Tb2Ta12PtRh [P1] / ML-r2SCAN / modulus of hydrostatic compression 175 GPa
CaZn2Cu4Ge4 [Immm] / ML-r2SCAN / Fermi-surface rms average of vF 7.38 ×10⁵ m/s
Y3Sc2Cu5Ni10 [Imm2] / ML-r2SCAN / elastic stiffness C12 99 GPa
Pm-3m Ti3AlN(111) on Pbcm PbO(100) / ML-r2SCAN+rVV10 / shortest interfacial contact distance 2.37 Å
Pd9Ga2Te [P4/mmm] / ML-r2SCAN / R(550 nm) 64.6 %
SrCrMo2O8 [Pnma] / ML-r2SCAN+U / hole effective mass along c 14.7 m₀
ScZrV2O6 [P1] / ML-r2SCAN+U / ratio of bulk to shear moduli (K/G) 2.39
ZrIrP [Pnma] / ML-r2SCAN / R(450 nm) 49.7 %